# Approximate values from a learned model for real and hypothetical materials (not simulated directly)

Mg4ZnIn2Fe (Cm) was studied in ML-r²SCAN, where its C44 equals 29.0 GPa.